Rough figures, taken from calculations and perturbed at random.

[approximate r²SCAN+rVV10 with HSE06 band edges] The conduction band offset Ec(MgSiN2) − Ec(TbAsO4) for a film of MgSiN2(100) on TbAsO4(110) (remark: 4f levels left out) is 1.54 eV.
For a nearest-neighbor S_O–Ti_Hf pair in baddeleyite-type HfO2, the approximate HSE06 pairing energy (S_O[2+] + Ti_Hf[0] ⇌ (S_O-Ti_Hf)[2+], energy released on pairing) is about 0.9 eV.
If approximate HSE06 is used for a nearest-neighbor Cd_Ga–F_N pair in hexagonal GaN, the resulting pairing energy (Cd_Ga[−] + F_N[2+] ⇌ (Cd_Ga-F_N)[+], energy released on pairing) is about 1.80 eV.
For interstitial Fe diffusion in bulk 2H-WSe2 (P6_3/mmc, singly positive, unpaired electrons: 3), approximate r2SCAN gives the migration barrier in the (0 0 1) plane as about 0.4 eV.
In the case of monolayer PbI2 on a TaS2 electrode, the unrelaxed separation energy per unit area from approximate r²SCAN+rVV10 is about 0.1 J m-2.
Note on P-6m2 ZrTe(11-20) on P-1 Bi4O7(010) (remark: this method failed a lab check: work of separation): work of separation with approximate r²SCAN+rVV10 is about 2.37 J m-2.
If approximate r2SCAN is used for selenium in tungsten at 800 K, the resulting segregation energy at the most favourable site is about -3.1 eV.
